All results below come from a machine-learned surrogate that estimates what the named method would give; none is a calculation or measurement. Some random noise has been added.

Estimated segregation energy for a single Sc interstitial at the plane of contact between Pd3B and Si(001) (remark: an idealized interface) (ML-predicted r2SCAN): about -3.40 eV.
The ML-predicted r2SCAN prediction for the interface segregation energy of a single W interstitial sitting between the TiCu film and the Ge(001) surface (remark: an idealized interface) is about -4.1 eV.
The short answer is that the ML-predicted HSE06 neutral-pair binding energy for substitutional Sr on the Si site in the first coordination shell of an interstitial Cu atom in Si is 2.11 eV.
Entry for the Au(111)/rock salt-type KCl(001) interface with 1.3e15 atoms/cm² of C (remark: not checked against measurements): ML-predicted r2SCAN work of separation after relaxation = 0.1 J/m2.
For Sb(0001) on ZnO(10-10) (wurtzite structure) with Ti at a coverage of 1.50 ML trapped beneath the film (remark: not checked against measurements), the relaxed interfacial work of separation expected from ML-predicted r2SCAN is 1.2 J/m2.
The short answer is that the ML-predicted r2SCAN bulk-to-interface transfer energy (dopant energy at the best interface site minus that in the semiconductor) for the Sb-on-Si substitution at the interface of Si(110) with an overlayer of PdGa (remark: an idealized interface) is about -1.0 eV.
In the case of Ru occupying one Ti site and the La_Ti substitutional defect side by side in TiO2 (I41/amd) (remark: all defects neutral), the pairwise binding energy from ML-predicted HSE06 is 1.0 eV.
Going by ML-predicted HSE06, the pair binding energy for the vanadium interstitial next to one Sb atom in place of a host O atom in rutile TiO2 (remark: all defects neutral) should be -0.10 eV.
We consider substitutional C on the As site next to Co substituting for Ga in GaAs, for which the ML-predicted HSE06 pair binding energy (energy of the isolated neutral defects minus that of the neutral pair) is -0.2 eV.
As for an extra N atom between lattice sites attached to a single C2V defect in germanium, the interstitial binding energy (relative to the existing neutral cluster and a distant neutral interstitial, positive if bound) with ML-predicted HSE06 comes out at about 3.5 eV.
The binding energy (drop in energy from two distant neutral defects to one neutral pair) for the nearest-neighbour configuration of a single Cu interstitial and the S interstitial in SiGe, according to ML-predicted HSE06, is 0.8 eV.
Based on ML-predicted HSE06, the binding energy (energy released when two neutral defects form a neutral pair) for the nearest-neighbour configuration of Li substituting for Mo and Pd substituting for Mo in monolayer MoSe2 is estimated at 1.2 eV.
What does ML-predicted HSE06 give for the binding energy of the first-neighbour pair formed by one Co atom in place of a host Si atom and Li substituting for Si in SiGe, ordered as zinc blende (the real alloy is random) (remark: all defects neutral)? 0.70 eV.
Evaluating the segregation energy per atom (most stable interface position minus a position inside the semiconductor) for In at a site normally held by Ge located at the Ge(001)/OsB2 (relaxed from COD 1510804) boundary (remark: an idealized interface) with ML-predicted r2SCAN gives about -1.2 eV.
The ML-predicted HSE06 data give the association energy (energy released on pairing, with all species neutral) for SiGe (F-43m) containing a single Ru atom replacing Si and Y on the Ge sublattice as nearest neighbours as 2.23 eV.
